Calculated results with some random noise added

C (Fd-3m), Mg-on-C substitution in the first coordination shell of Si substituting for C by approximate HSE06 => +1/0 level, VBM-referenced 0.56 eV
zircon-type HfSiO4, V_O defect next to P substituting for Si by approximate HSE06 => binding energy (attraction positive) for P_Si(-1) + v_O(-2) → P_Si–v_O(-3) 1.78 eV